Learned estimates of DFT results for possibly hypothetical materials.

## Co2Fe6Ga5Mn3Ti4 (space group P4/mmm, no. 123)
ML-DFT (r2SCAN) results
formation energy: -0.24 eV per atom